Machine-learning estimates, not calculations

When I4/mmm titanium trialuminide (001) on a Pbca zinc monoarsenide (010) substrate is calculated with ML-predicted r2SCAN+rVV10 (remark: this method failed a lab check: work of separation), the W_sep is 2.04 J m⁻².

We ran ML-predicted r2SCAN+rVV10 on Pm-3m Ti3InN(111) on I4/mcm Ta2Si(211) and found that its W_sep is 4.06 J m⁻².

We ran ML-predicted r2SCAN+rVV10 on Fm-3m platinum (111) on a Cmcm chromium monoboride (010) substrate and found that its W_sep is 4.92 J m⁻².

When Pm-3m cobalt aluminide (110) on a F-43m gallium arsenide (110) substrate is calculated with ML-predicted r2SCAN+rVV10 (remark: this method failed a lab check: work of separation), the W_sep is 1.93 J m⁻².

We ran ML-predicted r2SCAN+rVV10 on P-4m2 AlInAs2 (001) [zincblende (100)] on a P-4m2 AlGaAs2 (001) [zincblende (100)] substrate and found that its W_sep is 1.1 J m⁻².

When hafnium (0001) on zinc metatitanate (10−14) (ilmenite structure) is calculated with ML-predicted r2SCAN+rVV10 (remark: this method failed a lab check: a work of adhesion's change between two substrates), the W_sep is 2.86 J m⁻².

We ran ML-predicted r2SCAN+rVV10 on Pm-3m ErMg (110) on a P-43m copper tantalum sulfide (100) substrate (remark: this method failed a lab check: work of separation) and found that its W_sep is 1.97 J m⁻².

When Pnma Ir3Si4 (100) on a P-6m2 niobium nitride (10-11) substrate is calculated with ML-predicted r2SCAN+rVV10, the W_sep is 3.71 J m⁻².

When Pm-3m lanthanum hexaboride (111) on a Cmcm chromium monoboride (010) substrate is calculated with ML-predicted r2SCAN+rVV10, the W_sep is 3.24 J m⁻².

When I4/mmm indium (101) on an I4/mmm Cs2HgO2 (101) substrate is calculated with ML-predicted r2SCAN+rVV10 (remark: this method failed a lab check: work of separation), the W_sep is 0.53 J m⁻².

When P63/mcm Ta5N6(0001) on Pm-3m YbHg(110) is calculated with ML-predicted r2SCAN+rVV10, the W_sep is 2.26 J m⁻².

We ran ML-predicted r2SCAN+rVV10 on Fm-3m copper (111) on an I4/mmm TiGa3 (001) substrate and found that its W_sep is 3.07 J m⁻².

We ran ML-predicted r2SCAN+rVV10 on cobalt aluminide (110) on calcium molybdate (001) (scheelite structure) (remark: this method failed a lab check: a work of adhesion's change between two substrates) and found that its W_sep is 1.06 J m⁻².

We ran ML-predicted r2SCAN+rVV10 on P63/mmc titanium silicon carbide (10-12) on a P6/mmm aluminum diboride (10-12) substrate and found that its W_sep is 3.49 J m⁻².

When I4/mmm molybdenum disilicide (110) on an I4/mmm zirconium trialuminide (101) substrate is calculated with ML-predicted r2SCAN+rVV10, the W_sep is 3.03 J m⁻².

When R-3m Bi4Se3 (0001) on a P-421c tetrapalladium sulfide (110) substrate is calculated with ML-predicted r2SCAN+rVV10, the W_sep is 2.02 J m⁻².

When P-6m2 ZrTe(10-10) on Fd-3m TiW(111) [bcc (111)] is calculated with ML-predicted r2SCAN+rVV10, the W_sep is 1.9 J m⁻².

When Fm-3m potassium oxide (111) on a Pnma YCuS2 (001) substrate is calculated with ML-predicted r2SCAN+rVV10, the W_sep is 0.79 J m⁻².

When P21/c LaVO4(010) on R-3m MgCN2(01-12) is calculated with ML-predicted r2SCAN+rVV10, the W_sep is 0.58 J m⁻².

We ran ML-predicted r2SCAN+rVV10 on F-43m CuCl(110) on F-43m NbFeSb(110) and found that its W_sep is 1.39 J m⁻².

We ran ML-predicted r2SCAN+rVV10 on P63/mmc ruthenium (0001) on a R-3m RbHoS2 (10-14) substrate (remark: this method failed a lab check: work of separation) and found that its W_sep is 1.5 J m⁻².

When P6322 nickel nitride (0001) on a F-43m aluminum antimonide (111)B substrate is calculated with ML-predicted r2SCAN+rVV10 (remark: this method failed a lab check: work of separation), the W_sep is 2.89 J m⁻².

We ran ML-predicted r2SCAN+rVV10 on Immm Nb3B4 (001) on a P213 rhodium silicide (110) substrate and found that its W_sep is 4.08 J m⁻².

We ran ML-predicted r2SCAN+rVV10 on F-43m aluminum antimonide (110) on a R-3m boron subarsenide (10-11) substrate and found that its W_sep is 2 J m⁻².

When P63/mmc copper scandium oxide (10-10) on a F-43m boron phosphide (111)A substrate is calculated with ML-predicted r2SCAN+rVV10, the W_sep is 1.23 J m⁻².

We ran ML-predicted r2SCAN+rVV10 on Pnma dicobalt silicide (001) on a Fm-3m potassium iodide (110) substrate (remark: this method failed a lab check: work of separation) and found that its W_sep is 0.71 J m⁻².

When P6/mmm SrAg5 (10-10) on a P4/mbm Nb3B2 (111) substrate is calculated with ML-predicted r2SCAN+rVV10, the W_sep is 2.65 J m⁻².

When F-43m gallium phosphide (100) on an I4/m barium calcium tungstate (110) substrate is calculated with ML-predicted r2SCAN+rVV10, the W_sep is 1.04 J m⁻².

We ran ML-predicted r2SCAN+rVV10 on I4/mmm In(110) on P42/mnm SnO2(110) (remark: this method failed a lab check: work of separation) and found that its W_sep is 1.27 J m⁻².

When Fd-3m zinc gallate (110) on a F-43m zinc selenide (110) substrate is calculated with ML-predicted r2SCAN+rVV10, the W_sep is 1.01 J m⁻².

When lithium (110) on lead tungstate (001) (scheelite structure) is calculated with ML-predicted r2SCAN+rVV10 (remark: this method failed a lab check: a work of adhesion's change between two substrates), the W_sep is 1.47 J m⁻².

We ran ML-predicted r2SCAN+rVV10 on Pm-3m NbRh3 (111) on a Pm-3m Pd3Sn (100) substrate and found that its W_sep is 3.97 J m⁻².